Estimated by a model fitted to DFT

## oP10-CrB4 (100) on top of hexagonal BeO (10-10)
surrogate r²SCAN+rVV10 results
remark: this method failed a lab check: work of separation
work of separation: 1.71 J/m²